Learned estimates of DFT results for known or invented materials:

compound; space group; case; theory; remark; result
Na2S2; P63/mmc; -; ML-r²SCANh; -; low-frequency dielectric constant 6.5
SbS3; R-3m, no. 166; -; ML-r²SCAN+rVV10; -; ΔHf 0.0 eV per atom
Ba5P12S5; P21/m; (001) surface; ML-r²SCAN+rVV10; -; VBM depth below vacuum 4.6 eV
P-4m2 Ga2AsP (001) [zincblende (100)] on Pm-3m CsCl (110); -; -; ML-r²SCAN+rVV10; this method failed a lab check; W_sep 0.4 J/m^2
Rh12VTi5Y3La3; Pmmn, no. 59; paired Rh-on-Y and Y-on-Rh antisites, charge: 0; ML-DFT-r2SCAN; -; defect formation energy E_form of a closely spaced antisite pair 2.5 eV
β-Ga1.75Al0.25O3/β-Al0.75In0.5Ga0.75O3, coherently strained to (−201)-oriented β-Al1.5Ga0.5O3; -; -; an ML model of a dielectric-dependent hybrid + SOC; this method failed a lab check; hole barrier from β-Al0.25Ga1.75O3 into β-Al0.75In0.5Ga0.75O3 -0.4 eV
AgBiW2O8; C2/m, no. 12; -; ML-DFT-r2SCAN; -; ΔHf -1.9 eV per atom
magnesium lanthanum strontium oxide glass (La/(Mg+La+Sr) = 0.44, Sr/(Mg+La+Sr) = 0.06); -; -; ML-DFT-HSE06; a learned potential made the glass; predicted band gap Eg including band-tail states 4.6 eV
titanium strontium silicon oxide glass (Sr/(Ti+Sr+Si) = 0.17, Si/(Ti+Sr+Si) = 0.14); -; -; an ML model of a learned potential; -; density (d) 4.1 g/cm3
Nb2Sr3O8; R-3m, no. 166; neutral strontium-site vacancy, at the Sr-rich extreme; ML-DFT-r2SCAN; -; formation energy E_f 10.0 eV
MoO2 (molybdenum(IV) oxide); P4_2/mnm, no. 136; paired O-on-Mo and Mo-on-O antisites, charge: 0; ML-r²SCAN+U; -; defect formation energy E_form of a closely spaced antisite pair 11.1 eV
P6_322 Ni3N (10-11)/P6_322 CaTa4O11 (11-20) interface; -; -; ML-r²SCAN+rVV10 with HSE06 band edges; this method failed a lab check; n-type Schottky barrier height 1.5 eV
Al0.75Ga0.25As/In0.5Al0.5P on InP(001); -; -; ML-HSE06 + SOC; this method failed a lab check; hole barrier from Al0.75Ga0.25As into In0.5Al0.5P 0.3 eV
YB12 on a β-Ga2O3 (-201) substrate; -; -; ML-DFT-r2SCAN; -; interfacial energy -1.2 J/m^2
C9H21CuTeN3; P-1, no. 2; -; ML-DFT-HSE06; -; predicted Eg 3.4 eV
CaSnO3/BiInO3, coherently strained to (001)-oriented K0.5Ag0.5NbO3; -; -; an ML model of a dielectric-dependent hybrid + SOC; this method failed a lab check; hole barrier from CaSnO3 into BiInO3 -1.6 eV
BaTi0.5Hf0.5O3/AgSb0.75Nb0.25O3, coherently strained to (001)-oriented SrTiO3; -; -; an ML model of a dielectric-dependent hybrid + SOC; this method failed a lab check; electron barrier from BaHf0.5Ti0.5O3 into AgNb0.25Sb0.75O3 -1.6 eV
PtPb4 on an AlGaN2 (000-1) substrate; -; -; ML-DFT-r2SCAN; -; interfacial energy 2.0 J/m^2
Ag3InSr3Se2S4(201); Cm, no. 8; -; ML-r²SCAN+rVV10; -; surface energy 0.7 J/m^2
P6_3mc BeO (11-20) grown on F-43m BN (110); -; -; ML-r²SCAN+rVV10 with HSE06 band edges; -; hole barrier from BeO into BN -1.8 eV
amorphous Ta61Zr32Ni7 oxide; -; -; ML-r²SCAN+rVV10; a learned potential made the glass; mass per unit volume 7.0 g/cm3
W2CuYO8; P-1, no. 2; -; ML-DFT-r2SCAN; -; predicted Eg 1.3 eV
a-HfO2 covered by crystalline TaWC2, interfacial oxygen 4.5 nm⁻²; -; -; ML-DFT-r2SCAN; "a learned potential made the glass; this method failed a lab check"; effective work function of the metal on the dielectric 4.1 eV
C21H14N4; P-1, no. 2; -; ML-r²SCAN+rVV10; -; average electron effective mass 6 mₑ
a-TbDyO3 gate dielectric on 4H-SiC; -; -; ML-r²SCAN with hybrid band edges; "a learned potential made the glass; this method failed a lab check; 4f levels left out"; electron barrier from 4H-SiC into TbDyO3 -0.2 eV
GeSb4S7; P2_1/m, no. 11; interstitial hydrogen, in the growth environment that most promotes this defect; ML-r²SCAN+rVV10 with HSE06 band edges; further charges may be stable; ΔHf (EF = E_VBM + Eg/2) 0.9 eV
CoU4Ca3O15; P-1, no. 2; -; ML-r²SCAN+U; -; average electron effective mass 15 mₑ
Cd3BeSe4; R-3c, no. 167; -; ML-r²SCAN and r²SCAN+rVV10; -; low-frequency dielectric constant 10
amorphous Si15S69Te16; -; -; an ML model of a learned potential; -; density (d) 2.6 g/cm3
Ba12Ag6N; R-3; neutral N vacancy, N-rich; ML-DFT-r2SCAN; -; formation energy E_f 1.9 eV
Cu3Au (111) coating on baddeleyite-structured HfO2 (−111); -; -; ML-r²SCAN+rVV10 with HSE06 band edges; -; n-type Schottky barrier height 2.1 eV
Nb5BTe4; C222_1, no. 20; -; ML-r²SCAN+rVV10; -; ΔHf -0.6 eV per atom